Surrogate-model predictions

ML-predicted r2SCAN+rVV10 predicts that the body-centered cubic Ta (100)/orthorhombic FeAl$_6$ (111) interface has a work of separation of 3.99 J/m2.
ML-predicted r2SCAN+rVV10 predicts that the cubic Cu$_3$Au (100)/cubic CuCl (100) interface (remark: this method failed a lab check: work of separation) has a work of separation of 1.7 J/m2.
ML-predicted r2SCAN+rVV10 gives the monoclinic Ta$_2$O$_5$ (100)/wurtzite-derived Zn$_2$PN$_3$ (100) interface a work of separation of 1.9 J/m2.
ML-predicted r2SCAN+rVV10 gives the Zr-terminated SrZrO$_3$ (010) (orthorhombic perovskite structure)–Pb (001) interface (remark: this method failed a lab check: a work of adhesion's change between two substrates) a work of separation of 0.61 J/m2.
ML-predicted r2SCAN+rVV10 gives the orthorhombic HfSi (001)/anti-K2NiF4-type Ca$_4$Bi$_2$O (001) interface (remark: this method failed a lab check: work of separation) a work of separation of 0.99 J/m2.
ML-predicted r2SCAN+rVV10 gives Pnma Cr3C(001) on Pmn21 WTe2(001) a work of separation of 1.84 J/m2.
ML-predicted r2SCAN+rVV10 gives the cubic TiN (100)/tetragonal Sn (110) interface a work of separation of 1.02 J/m2.
ML-predicted r2SCAN+rVV10 predicts that the tetragonal TiAl (110)/cubic Li$_2$Te (111) interface (remark: this method failed a lab check: work of separation) has a work of separation of 0.8 J/m2.
ML-predicted r2SCAN+rVV10 predicts that P63/mmc C(0001) on Fddd RuGa2(010) (remark: this method failed a lab check: work of separation) has a work of separation of 0.35 J/m2.
ML-predicted r2SCAN+rVV10 predicts that the TaN (11$\bar{2}$0) [P$\bar{6}$m2]/tetragonal NbRu (110) interface has a work of separation of 4.4 J/m2.
ML-predicted r2SCAN+rVV10 predicts that the tetragonal Pt$_2$Si (100)/hexagonal TiB$_2$ (10$\bar{1}$2) interface has a work of separation of 3.76 J/m2.
ML-predicted r2SCAN+rVV10 gives the hexagonal TaB$_2$ (10$\bar{1}$1)/cubic Fe (100) interface a work of separation of 4.19 J/m2.